| crystal | space group | system | functional | four phonon percent of heat carrying phonons scattering |
|---|---|---|---|---|
| AlAu4Cd2CrO16Sb2 | P-1 | at 300 kelvin | ML-r2SCAN+U | 10 |
| K3Na3O6Ru2S6 | P21/c | at 300 kelvin | ML-r2SCAN | 19 |